Estimates from a network trained on simulations for materials that may not exist.

When NbSb₃(PO₄)₆ (R3, rhombohedral) is calculated with ML-r2SCAN meta-GGA, the formation energy E_f calculated with spin–orbit coupling (SOC) is -2.16 eV per atom. We ran ML-r2SCAN+U on PtCoO₄ (I4₁/amd, tetragonal) and found that its formation energy E_f calculated with spin–orbit coupling (SOC) is -0.73 eV per atom. We ran ML-r2SCAN meta-GGA on IrTi₅Zn₆ (Cmmm, orthorhombic) and found that its formation energy E_f calculated with spin–orbit coupling (SOC) is -0.31 eV per atom. We ran ML-r2SCAN+rVV10 on Tl₁₀Hg₃Cl₁₆ (I4/m, tetragonal) and found that its formation energy E_f calculated with spin–orbit coupling (SOC) is -1.04 eV per atom.